LaNi$_{2}$Rh$_{2}$ in R3m by ML-r²SCAN → C$_{abs}$/V of a small sphere in water (400–700 nm) 13.8 μm²/μm³
Ca2NiPt4Ge3 in P-4m2 by ML-r²SCAN → C$_{abs}$/V of a small sphere in water (400–700 nm) 23.0 μm²/μm³
TiNb$_{3}$C$_{2}$P$_{2}$ in P3m1 by ML-r²SCAN → C$_{abs}$/V of a small sphere in water (400–700 nm) 13.1 μm²/μm³
Sr$_{5}$Zr$_{6}$In$_{5}$Tc$_{3}$ in P1 by ML-r²SCAN → C$_{abs}$/V of a small sphere in water (400–700 nm) 14.9 μm²/μm³
Ti$_{4}$PdAu in P4/mmm by ML-r²SCAN → C$_{abs}$/V of a small sphere in water (400–700 nm) 14.4 μm²/μm³
MnCd$_{5}$Sb in P4/mmm by ML-r²SCAN → C$_{abs}$/V of a small sphere in water (400–700 nm) 12.3 μm²/μm³
Sc8RhAu2 in C2/m by ML-r²SCAN → C$_{abs}$/V of a small sphere in water (400–700 nm) 17.8 μm²/μm³
Y$_{2}$S in P-3m1 by ML-r²SCAN+rVV10 → C$_{abs}$/V of a small sphere in water (400–700 nm) 26.5 μm²/μm³
Au5Mg2 in C2/c by ML-r²SCAN → C$_{abs}$/V of a small sphere in water (400–700 nm) 22.2 μm²/μm³
Hf2LaCo2 in Immm by ML-r²SCAN → C$_{abs}$/V of a small sphere in water (400–700 nm) 12.2 μm²/μm³
MnGe$_{2}$S$_{4}$ in R-3m by ML-r²SCAN → C$_{abs}$/V of a small sphere in water (400–700 nm) 9.0 μm²/μm³
TaNb$_{14}$Mo in P4/mmm by ML-r²SCAN → C$_{abs}$/V of a small sphere in water (400–700 nm) 12.6 μm²/μm³
Zr4Fe3Cu in P4/mmm by ML-r²SCAN → C$_{abs}$/V of a small sphere in water (400–700 nm) 13.7 μm²/μm³
Ta$_{2}$Ni$_{7}$Ru$_{3}$Rh in P-6m2 by ML-r²SCAN → C$_{abs}$/V of a small sphere in water (400–700 nm) 9.1 μm²/μm³
Sr$_{6}$ZrCo$_{3}$Ge$_{9}$B$_{3}$ in Fmmm by ML-r²SCAN → C$_{abs}$/V of a small sphere in water (400–700 nm) 15.2 μm²/μm³
Os5Ga6 in Immm by ML-r²SCAN → C$_{abs}$/V of a small sphere in water (400–700 nm) 17.3 μm²/μm³
Ca3La4As4Ir3 in Pmmm by ML-r²SCAN → C$_{abs}$/V of a small sphere in water (400–700 nm) 13.4 μm²/μm³
Y3Ni2 in P4/mbm by ML-r²SCAN → C$_{abs}$/V of a small sphere in water (400–700 nm) 17.6 μm²/μm³
MgRh$_{4}$Ga$_{3}$ in R-3m by ML-r²SCAN → C$_{abs}$/V of a small sphere in water (400–700 nm) 15.9 μm²/μm³
LaCu$_{5}$Sn in Pnma by ML-r²SCAN → C$_{abs}$/V of a small sphere in water (400–700 nm) 15.8 μm²/μm³
Sc$_{5}$RhPd$_{2}$ in Pbam by ML-r²SCAN → C$_{abs}$/V of a small sphere in water (400–700 nm) 18.8 μm²/μm³
Si$_{4}$Pd$_{4}$In in I4/m by ML-r²SCAN → C$_{abs}$/V of a small sphere in water (400–700 nm) 12.1 μm²/μm³
Ca2Zn6Au3 in P-62m by ML-r²SCAN → C$_{abs}$/V of a small sphere in water (400–700 nm) 19.6 μm²/μm³
Ti$_{4}$Zn$_{2}$Ag$_{3}$B$_{6}$ in Cmmm by ML-r²SCAN → C$_{abs}$/V of a small sphere in water (400–700 nm) 15.9 μm²/μm³